Neural-network predictions for possibly hypothetical materials.

Q: What does ML-r²SCAN shifted to the HSE06 gap give for Mg2Hf3O8 (P212121)?
A: The c-axis refractive index at 589 nm is 1.91.

Q: What does ML-r²SCAN shifted to the HSE06 gap give for AgGaSiF6 (P312, trigonal)?
A: The c-axis refractive index at 589 nm is 1.51.

Task: estimate the ML-r²SCAN+U shifted to the HSE06 gap result for Mg2(SO4)3 (R-3).
Answer: c-axis refractive index at 589 nm 1.55

Task: estimate the ML-r²SCAN shifted to the HSE06 gap result for Na2SrMg(PO4)2 (C2/c).
Answer: c-axis refractive index at 589 nm 1.62